Surrogate-model predictions

## alpha-quartz silicon(IV) oxide, Te_O–Ge_Si center
ML-estimated HSE06 results
remark: shallow levels aren't counted
acceptor ionization energy (0/-): 6.73 eV